Estimates, from a fitted model

ML-estimated polycrystalline bulk modulus [gigapascals]
Cs2RbGePdI9: 10.8
H4O6TiZr: 91
Si2Ge3As6O25: 63
Cu2SnO4: 123
Be3Al1.97Cr0.03Ge6O18: 156
NSb3: 50.0
Cr2GeO4: 133
Ca5P3O12.025F0.99H0.01: 95